Estimated by a model fitted to DFT

formula, symmetry, system, method, migration barrier [eV]
SiC, F-43m, "Ca migration by the vacancy mechanism, 3C, on C's site, paired with a vacancy of C, charge +2", ML-estimated r2SCAN meta-GGA, 4.99